Machine-learning estimates, not calculations

rhombohedral LaAlO3, one Zn atom in place of a host La atom next to an extra Co atom between lattice sites | estimated HSE06 | binding energy of the pair in charge state +3 1.24 eV
SiO2 (P3221), interstitial Br diffusion, α-quartz, charge +3 | estimated r2SCAN | migration barrier 0.82 eV
zinc-blende GaAs, complex of a vacant Ga site and one Al atom in place of a host Ga atom at nearest-neighbour separation | ML-HSE06 | neutral complex dissociation energy 0.03 eV
wurtzite AlN, Sc replacing an Al atom beside an I_N substitution | ML-estimated HSE06 (remark: shallow levels aren't counted) | (+1/0) level measured from the valence band maximum 4.39 eV